Surrogate-model predictions

At the ML-r2SCAN+rVV10 level, the gold(110) [Fm$\bar{3}$m]/gallium(100) [Cmce] interface shows a work of separation of 2.06 J/m².

According to ML-r2SCAN+rVV10, the erbium(10$\bar{1}$1) [P6$_{3}$/mmc]/tantalum monoboride (010) [Cmcm] interface has a work of separation of 3.97 J/m².

According to ML-r2SCAN+rVV10, the dysprosium oxytelluride (103) [I4/mmm]/strontium fluoride (110) [Fm$\bar{3}$m] interface has a work of separation of 0.77 J/m².

At the ML-r2SCAN+rVV10 level, the germanium selenide (001) [Pnma]/KLaO$_{2}$(10$\bar{1}$4) [R$\bar{3}$m] interface shows a work of separation of 0.65 J/m².

At the ML-r2SCAN+rVV10 level, Imm2 SrSi6N8(010) on P-3m1 CaMg2Bi2(0001) shows a work of separation of 1.2 J/m².

At the ML-r2SCAN+rVV10 level, the copper dialuminide (101) [I4/mcm]/TmMg(110) [Pm$\bar{3}$m] interface shows a work of separation of 2.52 J/m².

According to ML-r2SCAN+rVV10, the Cu$_{3}$VS$_{4}$(110) [P$\bar{4}$3m]/gallium phosphide (110) [F$\bar{4}$3m] interface has a work of separation of 0.97 J/m².

At the ML-r2SCAN+rVV10 level, Fm-3m NbN(100) on Pm-3m PbTiO3(100) (remark: this method failed a lab check: work of separation) shows a work of separation of 1.63 J/m².

At the ML-r2SCAN+rVV10 level, the lanthanum hexaboride (111) [Pm$\bar{3}$m]/palladium(110) [Fm$\bar{3}$m] interface shows a work of separation of 2.87 J/m².

At the ML-r2SCAN+rVV10 level, P-6m2 WC(10-11) on Pm-3m NbIr3(110) shows a work of separation of 5.6 J/m².

At the ML-r2SCAN+rVV10 level, the NdCd(110) [Pm$\bar{3}$m]/silicon(110) [Fd$\bar{3}$m] interface (remark: this method failed a lab check: work of separation) shows a work of separation of 2.58 J/m².

At the ML-r2SCAN+rVV10 level, the strontium sulfide (100) [Fm$\bar{3}$m]/SrCuAs(10$\bar{1}$0) [P6$_{3}$/mmc] interface shows a work of separation of 0.86 J/m².